Estimated by a model fitted to DFT

Within ML-estimated HSE06, the complex formed by a tungsten-on-hafnium substitution and a tungsten-on-hafnium substitution in monoclinic hafnium oxide is found to have a binding energy of the complex for W_Hf^{-} + W_Hf^{-} -> (W_Hf-W_Hf)^{2-} (positive = bound) of 0.15 eV.